Approximate values from a learned model for possibly hypothetical materials

ML-r2SCAN meta-GGA predicts that SnRh5Zr2 [No. 55] has a unscreened plasma energy of free electrons of 2.74 eV.
ML-r2SCAN meta-GGA gives Ag5SnSc6 [No. 12] a unscreened plasma energy of free electrons of 3.30 eV.
ML-r2SCAN meta-GGA gives Ga2Al4Zr2La3 [No. 149] a unscreened plasma energy of free electrons of 2.44 eV.
ML-r2SCAN meta-GGA gives In9YBa2 [No. 123] a unscreened plasma energy of free electrons of 4.94 eV.
ML-r2SCAN meta-GGA gives Al7Sc [No. 225] a unscreened plasma energy of free electrons of 7.22 eV.
ML-r2SCAN meta-GGA gives Al5Ru4Zn [No. 123] a unscreened plasma energy of free electrons of 5.39 eV.
ML-r2SCAN meta-GGA gives Cu5Rh [P-62m] a unscreened plasma energy of free electrons of 5.31 eV.
ML-r2SCAN meta-GGA gives MgZn2Nb6 [No. 71] a unscreened plasma energy of free electrons of 3.26 eV.
ML-r2SCAN meta-GGA gives ZnNa3N [No. 63] a unscreened plasma energy of free electrons of 3.25 eV.
ML-r2SCAN+rVV10 predicts that InGa2Ag4Sn8Te24 [R-3m] has a unscreened plasma energy of free electrons of 1.77 eV.
ML-r2SCAN meta-GGA gives IrNiBa2N [No. 123] a unscreened plasma energy of free electrons of 3.83 eV.
ML-r2SCAN meta-GGA predicts that ZnHf3N [No. 221] has a unscreened plasma energy of free electrons of 3.96 eV.
ML-r2SCAN meta-GGA gives Ca7La3Al2Ge2Au3 [No. 186] a unscreened plasma energy of free electrons of 1.39 eV.
ML-r2SCAN meta-GGA predicts that LaCu2Zn4Si [R-3m] has a unscreened plasma energy of free electrons of 4.80 eV.
ML-r2SCAN meta-GGA gives CoUGe2 [No. 71] a unscreened plasma energy of free electrons of 2.29 eV.
ML-r2SCAN meta-GGA gives AlPdNiZr [No. 215] a unscreened plasma energy of free electrons of 4.36 eV.